| Crystal | Method | Electron barrier [eV] |
|---|---|---|
| Na(110) on K-ended KMgF3(001) (cubic perovskite structure) | ML-r2SCAN+rVV10 with HSE06 band edges | 2.71 |
| film of Mo(110) on scheelite-type BaWO$_4$(001) | ML-r2SCAN+rVV10 with HSE06 band edges | 1.66 |
| film of V(110) on thortveitite-type Y$_2$Si$_2$O$_7$(110) | ML-r2SCAN+rVV10 with HSE06 band edges | 1.69 |
| Au(111) on Sr-ended SrHfO3(010) (orthorhombic perovskite structure) | ML-r2SCAN+rVV10 with HSE06 band edges | 3.70 |
| Pd(111) on MoO3(100) (molybdite structure) | ML-r2SCAN+rVV10 with HSE06 band edges | 0.40 |
| NiAl(110) on Ta3N5(011) (pseudobrookite structure) | ML-r2SCAN+rVV10 with HSE06 band edges | 0.17 |
| film of Pd(001) on orthorhombic perovskite-type LaGaO$_3$(120) | ML-r2SCAN+rVV10 with HSE06 band edges | 2.98 |
| film of Cu(001) on ZrO$_2$(100) (polar orthorhombic hafnia type) | ML-r2SCAN+rVV10 with HSE06 band edges | 1.33 |
| AgMg(110) on Si-ended La2SiO5(010) (X1 oxyorthosilicate structure) | ML-r2SCAN+rVV10 with HSE06 band edges | 1.60 |
| Co(0001) on TiO2(101) (anatase structure) | ML-r2SCAN+rVV10 with HSE06 band edges | 0.18 |
| Ag(001) on MgF2(101) (rutile structure) | ML-r2SCAN+rVV10 with HSE06 band edges | 2.90 |
| film of Cu$_3$Au(111) on Ca-ended orthorhombic perovskite-type CaZrO$_3$(010) | ML-r2SCAN+rVV10 with HSE06 band edges | 2.28 |